compound & functional & remark & Young's modulus [GPa] \\
\hline
non-crystalline Zr–O–N (36.2 at.% Zr, 46.6 at.% O and 17.2 at.% N) & ML-r2SCAN+rVV10 & a learned potential made the glass & 149 \\
amorphous Se65Lu35 oxide & ML-r2SCAN+rVV10 & a learned potential made the glass & 48.6 \\
a-CoZrSiB (atomic ratio Co:Zr:Si:B = 38:31:21:10) & ML-DFT (r2SCAN) & a learned potential made the glass; the modulus is about 15% above a fully relaxed glass's & 149 \\
non-crystalline HfBN (atomic ratio Hf:B:N = 28:25:47) & ML-DFT (r2SCAN) & a learned potential made the glass; the modulus is about 15% above a fully relaxed glass's & 167 \\
non-crystalline Sn$_{19.4}$Mg$_{10.9}$Zn$_{10.1}$O$_{59.7}$ & ML-r2SCAN+rVV10 & a learned potential made the glass & 123 \\
non-crystalline GeSbTeSe (atomic ratio Ge:Sb:Te:Se = 5:14:19:62) & ML-r2SCAN+rVV10 & a learned potential made the glass & 17.0 \\
non-crystalline TiSe (atomic ratio Ti:Se = 49:51) & ML-r2SCAN+rVV10 & a learned potential made the glass & 76 \\
non-crystalline Al$_{17.8}$La$_{17.4}$Ta$_{3.5}$O$_{61.4}$ & ML-r2SCAN+rVV10 & a learned potential made the glass & 96 \\